Surrogate-model predictions

At the ML-predicted HSE06 level, Al on Hf's site next to interstitial Cu in baddeleyite-type HfO2 shows a binding energy (positive if they attract) (Al_Hf(-1) + Cu_i(+2) → Al_Hf–Cu_i(+1)) of 1.53 eV.